This document contains no calculations or measurements, only machine-learned estimates of what each named method would give. Some random noise has been added.

The entry for the Zr interstitial bound to a dopant-vacancy complex of composition Be2V in Ge records the ML-estimated HSE06 incremental binding energy (separate cluster and interstitial minus the combined complex, all neutral) as 3.3 eV.
The capture energy (drop in energy on adding one neutral interstitial to the neutral cluster) obtained with ML-estimated HSE06 for the dopant-decorated vacancy Te4V in diamond cubic Si (Fd-3m) after capturing the Mo_i defect is -0.03 eV.
System: the Mn interstitial at an interface site in the ZrRh3 (relaxed from COD 1539035)/silicon(001) stack (remark: an idealized interface); functional: ML-estimated r2SCAN; segregation energy (final minus initial energy as the dopant leaves the semiconductor interior for the best interface site): -2.07 eV.
ML-estimated HSE06 predicts the incremental interstitial binding energy for the Ga2V cluster in Ge with N at an interstitial site attached (remark: all defects neutral) to be 4.2 eV.
The ML-estimated HSE06 functional places the binding energy of the added interstitial for a cluster of two As substituted next to a vacancy in silicon-I with one Sc atom in an interstitial position attached (remark: all defects neutral) at 3.3 eV.
